Neural-network predictions for materials that may not exist (not calculations).

Calculations on amorphous 96.4SiO2–3.6La2O3 (mol%) with an ML model of a learned potential yield a volumetric mass density of 2.45 g/cm3. With ML-r2SCAN, we obtain for Mg4CrCoPt5Se2S2 (P-42m, tetragonal) an estimated band-gap energy of 0.00 eV. With ML-r2SCAN+rVV10 with HSE06 band edges, we obtain for Immm Ti3B4(001) on P21/c TaON(100) (remark: this method failed a lab check) a Schottky barrier to the conduction band of 0.37 eV. With an ML model of the study of adsorption in HSE06+D4 (starting from r2SCAN's structures), we obtain for the (001) surface of Pd5AgRu4 (P4/mmm) a F adsorption energy (HSE06+D4) of 0.26 eV. With ML-r2SCAN+U, we obtain for SmPO4 (I-4) an average electron effective mass of 1.48 m_0. With ML-PBEsol, we obtain for Ti3V3GeSi2 (P-62m, hexagonal) a G-modulus of 83 GPa. Calculations on GdBe9Si3P3S8Br11 (P-1, triclinic) with ML-r2SCAN+rVV10 yield a formation energy of -1.06 eV atom⁻¹. Calculations on InGaO3(11-20) [P63/mmc]/GeTe(110) [Fm-3m], coincidence cell 2 with ML-r2SCAN+rVV10 with HSE06 band edges yield a ΔE_v (film relative to the substrate) of -3.50 eV. Calculations on F-43m GaSb(110) on P-4m2 AlInP2(112) [zincblende (110)] with ML-r2SCAN+rVV10 with HSE06 band edges yield a ΔE_v (film relative to the substrate) of 1.09 eV. With ML-r2SCAN+rVV10, we obtain for Li2Hg2PtI8 (C2/m, monoclinic) a formation energy of -0.60 eV atom⁻¹. With ML-G0W0 with spin-orbit coupling, we obtain for MgGaAsTe (Pca21, orthorhombic) an estimated band-gap energy of 2.12 eV. Calculations on Rb2BaMn3CoRuO9 (P-4) with ML-r2SCAN+U (remark: without LO-TO splitting) yield an ω_max(Γ) of 715 cm^-1. With ML-r2SCAN+rVV10 with HSE06 band edges, we obtain for Ni3C(01-12) [R-3c] on BaNiO3(11-20) [P63/mmc] (remark: this method failed a lab check) a Schottky barrier to the conduction band of 0.45 eV. With an ML model of the study of adsorption in HSE06 (starting from r2SCAN's structures), we obtain for a La16Cu15ZnSb32(1 0 0) slab (I-42m, tetragonal) a HSE06 adsorption energy of HCOO of -2.57 eV. Calculations on the In0.5Al0.5As0.9375Sb0.0625/AlAsSb (Sb fraction 0.8125) interface, strained to GaSb (001) with ML-HSE06 with spin–orbit coupling (remark: this method failed a lab check) yield a ΔE_c (second layer relative to the first layer) of 0.73 eV. With ML-r2SCAN+rVV10, we obtain for amorphous 86.4SiO2–6.8B2O3–6.8Al2O3 (mol%) (remark: a learned potential made the glass) a formation energy relative to the pure elements of -2.93 eV atom⁻¹.